compound, symmetry, system, method, remark, result
AlZn3Fe4Ir4Os2Ru2, #215, -, ML-r2SCAN meta-GGA, -, E_f -0.20 eV per atom
KNaBiPSe2S8, #140, -, ML-r²SCAN+rVV10, -, hole effective mass m_h* 1.95 m0
C7H12ClO6P, #2, -, ML-r²SCAN+rVV10, -, hole effective mass m_h* 11.4 m0
K3LaY2Se6, C2/m, -, ML-r²SCAN+rVV10, -, E_f -2.08 eV per atom
Ca10Ni3Ge15W2, #5, -, ML-r2SCAN meta-GGA, -, predicted band gap 0.00 eV
Li2Mn3Si3O10(10-1) slab, #15, -, ML-r2SCAN meta-GGA, -, VBM depth below vacuum 4.71 eV
Cs2NaInF6, Fm-3m, "(110) surface, from the bulk band edges", ML-r2SCAN meta-GGA, -, VBM depth below vacuum 8.79 eV
CaTe3Pt3Br10, I222, -, ML-r²SCAN+rVV10, -, predicted band gap 1.18 eV
MnPt12Ir3, #123, -, ML-r2SCAN meta-GGA, -, E_f -0.07 eV per atom
DyFe2B6, #71, -, ML-r2SCAN meta-GGA, -, bulk resistivity at room temperature 50 μΩ-cm
Rb6Te4Pt3Pb2F6, #71, -, ML-r²SCAN+rVV10, without LO-TO splitting, maximum zone-center phonon frequency (no LO-TO splitting) 346 cm-1
TlScHf2N2, P63/mmc, -, ML-DFT-LDA, -, shear modulus G 112 GPa
KReO4 (potassium perrhenate), #88, -, ML-HSE06 hybrid DFT, -, ε_s 5.33
amorphous La0.81Hf0.19O1.595, -, -, ML-r²SCAN+rVV10, a learned potential made the glass, E_form -3.71 eV per atom
Ca2InIrO6, P21/c, -, ML-r2SCAN meta-GGA, -, effective mass of electrons 6.1 m0
AcZrNbO6, P-31c, -, ML-r2SCAN meta-GGA, -, average linear thermal expansivity at T = 300 K 6.0 ppm/°C
KNaS2, P-62m, -, ML-r²SCAN+rVV10, -, effective mass of electrons 0.48 m0
Li11TmHfNiBi6, #9, -, ML-r2SCAN meta-GGA, -, ε_s 23.3
RbSbCl6 (rubidium hexachloroantimonate(V)), #107, (100) surface plane, an ML model of the study of adsorption in HSE06 (starting from r²SCAN+rVV10's structures), -, E_ads of CO (HSE06) -0.06 eV
BaRu2Rh2B4, P-4, (310) surface, ML-r2SCAN meta-GGA, -, surface energy per unit area 1.68 J m⁻²
CoLa(BO3)2, #148, -, ML-r²SCAN+U, without LO-TO splitting, maximum zone-center phonon frequency (no LO-TO splitting) 1266 cm-1
Mg3NF3(100) [Pm-3m] on a K2S(110) [Fm-3m] substrate, -, -, ML-r²SCAN+rVV10, this method failed a lab check, ideal work of separation 0.45 J m⁻²
"In0.5Al0.5As0.8125P0.1875/In0.875Ga0.125As heterojunction, (001) orientation, at the in-plane lattice constant of In0.6875Ga0.3125As", -, -, ML-HSE06 with spin–orbit coupling, this method failed a lab check, barrier height for electrons going from In0.5Al0.5As0.8125P0.1875 to In0.875Ga0.125As -0.74 eV
amorphous P69Hf31 oxide, -, -, ML-r2SCAN meta-GGA, a learned potential made the glass, static relative permittivity ε_r 6.75
Zr8Ga14Cu3, P2/c, -, ML-r2SCAN meta-GGA, -, predicted band gap 0.00 eV
Sr2CoIr3Si4, #115, -, ML-r2SCAN meta-GGA, -, Drude plasma energy ħΩ_p 3.47 eV
MoSi2 on BP(110), -, -, ML-r2SCAN meta-GGA, -, γ_int 2.38 J m⁻²
Ir(001)–Li2SiO3(100) (lithium metasilicate structure) interface, -, -, ML-r²SCAN+rVV10 with HSE06 band edges, -, φ_Bn 3.63 eV
AgRhF4, #15, -, ML-PBEsol+U, -, electronic part of the relative permittivity (ε_el) 3.96
film of W5Si3(100) [I4/mcm] on ZnGeO3(0001) [R-3], -, -, ML-r²SCAN+rVV10 with HSE06 band edges, this method failed a lab check, φ_Bn 0.66 eV
Ta3C2, #166, -, ML-HSE06 hybrid DFT, -, predicted band gap 0.00 eV
Mo2Rh4Pd3, C2/c, "neutral Mo vacancy, Mo-rich", ML-r2SCAN meta-GGA, -, formation energy 2.32 eV